Estimates, from a fitted model

For each compound: ML-estimated polycrystalline bulk modulus [GPa]; ML-estimated volume per atom [Å³]; ML-estimated highest zone-center phonon frequency [cm⁻¹]; ML-estimated energy of formation [eV/atom]
HO$_2$P (Pmn2$_1$, no. 31): 13.9 12.66 2457 -1.63
Bi1.99Sb0.01TeI: 36.4 36.9 137 -0.27
PdGa$_6$Cu$_3$Se$_{14}$: 45.5 23.1 265 -0.60
V$_2$GaC$_{0.8}$Si$_{0.2}$: 177 12.32 672 -0.49
Fm-3m HfO12: 20.0 14.82 1504 -0.51
Na$_4$ZrSe$_4$: 22.9 27.2 277 -1.38
CsC$_3$: 22.1 24.5 2410 0.11
V$_2$ZnSeO$_9$: 61 12.98 1041 -1.78
Ta$_2$Br: 63 20.5 226 -0.47
P63/mmc Ga2Fe: 123 13.84 279 -0.15
Al$_3$Co: 121 14.29 435 -0.40
TeCo$_3$F$_{13}$: 30.6 13.13 643 -2.16
CaPb: 34.5 30.0 149 -0.61
VSn$_{0.15}$Ga$_{0.85}$: 142 14.95 331 -0.28
Li3GaH6: 23.9 9.34 1713 -0.22
ZnSMoO6: 37.7 13.30 1172 -1.69